ML-r2SCAN with HSE06 band edges gives SiGe(100) with a VIr₃ overlayer (remark: this method failed a lab check) a Schottky barrier height for electrons of 0.77 eV.